Predictions of a model fitted to DFT (not calculations).

formula	space group	case	functional	surface energy σ [J m-2]
Ca2RhO5(001) slab	Pna21	-	ML-r2SCAN meta-GGA	0.8
MgTi4Ir7O16(11-23) slab	R-3m	-	ML-r2SCAN+U	1.3
FeZr2N4(001) slab	I4/mmm	-	ML-DFT (PBEsol)	1.2
Ta3Ti8Ge4Mo9(100) slab	Ama2	-	ML-DFT (PBEsol)	2.5
TlAlAs2(102) slab	I-42d	-	ML-r2SCAN+rVV10	0.7
Ir6Ge5Bi(11-20) slab	P-62m	-	ML-r2SCAN meta-GGA	1.4
LaZn4Rh(111) slab	F-43m	-	ML-r2SCAN meta-GGA	1.1
Mo3Zr2C2(10-11) slab	P63/mmc	-	ML-r2SCAN meta-GGA	2.6
Ta3W12MoN24(0001) slab	P-31m	-	ML-r2SCAN meta-GGA	1.8
Na4WSe4S(001) slab	P-1	-	ML-r2SCAN meta-GGA	0.2
Ca7In3N2(100) slab	Cmmm	-	ML-DFT (PBEsol)	0.7
CaCuNiTe3	P21/m	(100) surface	ML-r2SCAN meta-GGA	0.2